Crystal, Theory, Remark, Electron barrier [eV]
MgPd(100) (Pm-3m)/CuGaSe2(101) (I-42d) contact, ML-r2SCAN+rVV10 with HSE06 band edges, this method failed a lab check, 0.53
Th(111) (Fm-3m)/ScPO4(110) (I4_1/amd) contact, ML-r2SCAN+rVV10 with HSE06 band edges, this method failed a lab check, 1.37
Ir(111) (Fm-3m)/FeAs2(101) (Pnnm) contact, ML-r2SCAN+rVV10 with HSE06 band edges, this method failed a lab check, 0.65
Rh(100) (Fm-3m)/La2SiO5(010) (P2_1/c) contact, ML-r2SCAN+rVV10 with HSE06 band edges, this method failed a lab check, 3.09
MnPt(110) (P4/mmm)/Sr2Sn(100) (Pnma) contact, ML-r2SCAN+rVV10 with HSE06 band edges, this method failed a lab check, 0.14
NiSb(10-10) (P6_3/mmc)/MnTiO3(0001) (R-3) contact, ML-r2SCAN+rVV10 with HSE06 band edges, this method failed a lab check, 2.08
Ta3Al2C(100) (P4_132)/BaZrO3(100) (Pm-3m) contact, ML-r2SCAN+rVV10 with HSE06 band edges, this method failed a lab check, 0.94
"ScSi(111) (Cmcm)/RbO(011) (Immm) contact, fit 2", ML-r2SCAN+rVV10 with HSE06 band edges, this method failed a lab check, 2.68
Fe(100) (Im-3m)/Sr2Ta2O7(010) (Cmcm) contact, ML-r2SCAN+rVV10 with HSE06 band edges, this method failed a lab check, -0.01
"C2/m NbTe2(20-1) on Pna21 CdP2(010), fit 3", ML-r2SCAN+rVV10 with HSE06 band edges, this method failed a lab check, 1.65
P4/mmm TiAlN2(001) [rock salt (100)] on Pm-3m CsPbCl3(100), ML-r2SCAN+rVV10 with HSE06 band edges, this method failed a lab check, -0.23
DyH2(111) (Fm-3m)/InGaAs2(112) (P-4m2) [zincblende (110)] contact, ML-r2SCAN+rVV10 with HSE06 band edges, this method failed a lab check; 4f levels left out, -0.08